| Crystal | Theory | Remark | Result |
|---|---|---|---|
| β-(AlxIn1−x)2O3 (x = 0.75)/β-(InxGa1−x)2O3 (x = 0.25) heterostructure on a (010) β-Ga2O3 substrate | an ML model of a dielectric-dependent hybrid + SOC | this method failed a lab check | band offset CBM(β-In0.5Ga1.5O3) − CBM(β-Al1.5In0.5O3) -1.31 eV |
| KTaxNb1−xO3 (x = 0.5)/CaSnxGe1−xO3 (x = 0.5) heterostructure on a (001) YAl0.25Lu0.75O3 substrate | an ML model of a dielectric-dependent hybrid + SOC | this method failed a lab check | band offset CBM(CaSn0.5Ge0.5O3) − CBM(KTa0.5Nb0.5O3) 0.61 eV |